Estimates for ideal, clean interfaces

crystal	theory	remark	work of separation [J/m²]
Zr-terminated Zr$_2$SnC(0001) (211 MAX structure) with a Co(0001) overlayer	surrogate r²SCAN+rVV10	this method has passed no lab check, and failed one on pairs that react	4.59
Fm-3m LaH2(111) on F-43m InP(110)	surrogate r²SCAN+rVV10	this method failed a lab check: work of separation	1.45
B$_{13}$C$_2$(01-12) (R-3m)/Ba$_3$V$_2$O$_8$(0001) (R-3m) junction	surrogate r²SCAN+rVV10	this method failed a lab check: work of separation	1.22
LuRh$_2$(111) (Fd-3m)/TiSi$_2$(010) (Cmcm) junction	surrogate r²SCAN+rVV10	-	4.63